Rough figures, taken from calculations and perturbed at random

1. 4H-SiC, 1NN complex of a single C interstitial with one Al atom in place of a host Si atom: approximate HSE06 binding energy (positive if they attract) (Al_Si(-1) + C_i(+1) → Al_Si–C_i(0)) 1.22 eV
2. baddeleyite-type HfO2, complex of a sulfur atom occupying an oxygen site and a Zr_Hf substitution: approximate HSE06 binding energy at E_F = the conduction band's bottom 0.28 eV
3. monoclinic ZrO2 (P21/c), one La atom in place of a host Zr atom paired with La substituting for Zr at nearest-neighbour distance: approximate HSE06 (remark: the host may rearrange around La_Zr–La_Zr(+2); the host may rearrange around La_Zr(+1)) binding energy (attraction positive) for La_Zr(+1) + La_Zr(+1) → La_Zr–La_Zr(+2) 1.03 eV
4. BN (F-43m), Mg substituting for B as a nearest neighbour of Si on the B sublattice: approximate HSE06 binding energy (positive if they attract) (Mg_B(0) + Si_B(+1) → Mg_B–Si_B(+1)) 0.3 eV
5. α-Al2O3, empty O lattice site and substitutional C on the O site on neighbouring sites: approximate HSE06 neutral binding energy 1.93 eV
6. wurtzite AlN, Ti_Al-Zr_Al complex: approximate HSE06 stabilization energy of the pair in Ti_Al(-1) + Zr_Al(0) → Ti_Al–Zr_Al(-1) 0.91 eV